Compound & Theory & Remark & W$_{ad}$ (capped at 2γ_metal) [J/m²] \\
\hline
Ir(111)/NiSi$_{2}$(111) interface & ML-r2SCAN+rVV10 & this method failed a lab check & 3.93 \\
Pb(001)/TiN(001) interface & ML-r2SCAN+rVV10 & this method failed a lab check & 0.84 \\
Al(001)/Ti-ended Ti$_{2}$GaC(0001) interface & ML-r2SCAN+rVV10 & this method failed a lab check & 2.35 \\
Ir(111) on Ti-ended TiB2(0001) (aluminium diboride structure) & ML-r2SCAN+rVV10 & this method failed a lab check & 6.0 \\
Rh(001)/N-ended Ti$_{3}$AlN(111) interface & ML-r2SCAN+rVV10 & this method failed a lab check & 4.87 \\
Be(0001) on S-ended Ti2SC(0001) (211 MAX structure) & ML-r2SCAN+rVV10 & this method failed a lab check & 1.44 \\
K(110) on Li3PO4(010) (lithiophosphate structure) & ML-r2SCAN+rVV10 & this method failed a lab check & 0.189 \\
Pt3Sn(111) on KBr(001) (rock salt structure) & ML-r2SCAN+rVV10 & this method failed a lab check & 0.438 \\
Zn(0001)/PdSi(111) interface & ML-r2SCAN+rVV10 & this method failed a lab check & 1.12 \\
TiAl(101)/Li-ended LiAlO$_{2}$(101) interface & ML-r2SCAN+rVV10 & this method failed a lab check & 1.03 \\
Rh(001)/TaN-ended Ta$_{2}$N($\bar{1}$2$\bar{1}$1) interface & ML-r2SCAN+rVV10 & this method failed a lab check & 5.3 \\
Ru(0001)/VC(110) interface & ML-r2SCAN+rVV10 & this method failed a lab check & 5.6 \\